Machine-learning estimates, not calculations

a magnesium(0001) (P6₃/mmc)/Hf₃AlN(001) (Cmcm) stack was studied in estimated r2SCAN+rVV10, where its work of separation (WoS) equals 2.3 J m⁻². Within estimated r2SCAN+rVV10, a copper(100) (Fm3̄m)/RuIn₃(001) (P4₂/mnm) stack (remark: this method failed a lab check: work of separation) is found to have a work of separation (WoS) of 2.2 J m⁻².